Calculated results with some random noise added

[approximate HSE06] β-Si3N4 (P63/m), B on Si's site next to interstitial O (remark: B_Si–O_i can rearrange into a lower defect): E_b ((B_Si–O_i)[-] formed from B_Si[-] + O_i[0], > 0 is attractive) = 0.94 eV
[approximate HSE06] monoclinic HfO2, Mg-Mg pair (Mg_Hf–Mg_Hf) (remark: Mg_Hf–Mg_Hf(-4) may not be converged): E_b (E_F at the CBM, > 0 is attractive) = -0.95 eV
[approximate r²SCAN] monoclinic ZrO2, diffusion of O-site N via O vacancies, charge state +1: ΔE_m for migration in the (1 0 0) plane = 2.52 eV
[approximate HSE06] rock salt MgO, Mn hopping between interstitial positions, charge state +2, unpaired electrons: 5: migration energy (E_m) for three-dimensional transport = 0.44 eV